ML-r²SCAN+rVV10 gives the lithium aluminum selenide LiAl5Se8 [F-43m, no. 216] an isotope-pure κph at room temperature, averaged over directions (BTE, r2SCAN) of 5.8 W/(m K). ML-r²SCAN+rVV10 predicts that the potassium rubidium indium telluride KRb2In3Te6 [C2, no. 5] has an isotope-pure κph at room temperature, averaged over directions (BTE, r2SCAN) of 0.36 W/(m K). ML-r2SCAN predicts that K2GaBS4 [I-4] has an isotope-pure κph at room temperature, averaged over directions (BTE, r2SCAN) of 1.17 W/(m K). ML-r2SCAN gives Hf2TiO3N2 [Cmc21, no. 36] (at 300 kelvin) a kL (no isotope scattering) of 8.6 W/(m K). ML-r2SCAN predicts that Zn8TeSeS6 [P3m1] (at 300 K) has a kL (no isotope scattering) of 14.8 W/(m K). ML-r²SCAN+U gives Rb3Mn2SbO6 [C2/m] (at 300 K) a kL (no isotope scattering) of 3.5 W/(m K). ML-r2SCAN predicts that Fr2Si4O9 [P63/m, no. 176] (at 300 kelvin) has a kL (no isotope scattering) of 4.8 W/(m K). ML-r2SCAN gives Zn7Si2Sb4Se8S5 [P-1] (temperature: 300) an isotope-pure κph at room temperature, averaged over directions (BTE, r2SCAN) of 2.73 W/(m K). ML-r2SCAN predicts that the strontium lead tin telluride SrPb2SnTe4 [R-3m, no. 166] (at 300 kelvin) has a kL (no isotope scattering) of 0.85 W/(m K). ML-r²SCAN+U predicts that the zinc gallium vanadium oxide ZnGa2VO6 [C2/c, no. 15] (at 300 kelvin) has a kL (no isotope scattering) of 7.0 W/(m K). ML-r2SCAN predicts that CaSi(BO3)2 [R-3, no. 148] (temperature: 300) has an isotope-pure κph at room temperature, averaged over directions (BTE, r2SCAN) of 17.1 W/(m K). ML-r²SCAN+rVV10 predicts that Tm6HgTe3S7 [Immm, no. 71] has an isotope-pure κph at room temperature, averaged over directions (BTE, r2SCAN) of 2.23 W/(m K). ML-r²SCAN+rVV10 predicts that Sc4Br3ClO4 [Pmmn, no. 59] (temperature: 300) has an isotope-pure κph at room temperature, averaged over directions (BTE, r2SCAN) of 4.7 W/(m K). ML-r²SCAN+rVV10 gives CdSiN2 [I-42d, no. 122] (temperature: 300) an isotope-pure κph at room temperature, averaged over directions (BTE, r2SCAN) of 29.1 W/(m K). ML-r2SCAN predicts that the tin oxide Sn3O5 [P2/m, no. 10] (temperature: 300) has an isotope-pure κph at room temperature, averaged over directions (BTE, r2SCAN) of 12.1 W/(m K). ML-r²SCAN+rVV10 gives BaSrZr2SeS5 [C2, no. 5] (at 300 kelvin) a kL (no isotope scattering) of 1.30 W/(m K). ML-r²SCAN+rVV10 gives the bismuth gold oxide BiAuO2 [P21/m, no. 11] an isotope-pure κph at room temperature, averaged over directions (BTE, r2SCAN) of 5.3 W/(m K). ML-r²SCAN+U gives the lanthanum molybdenum oxide La3MoO7 [P212121, no. 19] (at 300 kelvin) a kL (no isotope scattering) of 1.91 W/(m K). ML-r2SCAN predicts that MgHgSi2P4 [I-4, no. 82] (at 300 kelvin) has a kL (no isotope scattering) of 6.7 W/(m K). ML-r2SCAN gives Ba6Lu4O10(O2)3 [P-1, no. 2] (at 300 kelvin) a kL (no isotope scattering) of 2.24 W/(m K). ML-r²SCAN+U predicts that the chromium tin hafnium oxide CrSnHfO6 [P42nm, no. 102] (at 300 kelvin) has a kL (no isotope scattering) of 9.9 W/(m K). ML-r2SCAN gives SPN2 [I-42d] (temperature: 300) an isotope-pure κph at room temperature, averaged over directions (BTE, r2SCAN) of 30.7 W/(m K). ML-r²SCAN+rVV10 predicts that Ac5Sb4F3 [C2, no. 5] (at 300 kelvin) has a kL (no isotope scattering) of 2.08 W/(m K). ML-r2SCAN predicts that KBSe3 [P21/c, no. 14] has an isotope-pure κph at room temperature, averaged over directions (BTE, r2SCAN) of 0.61 W/(m K).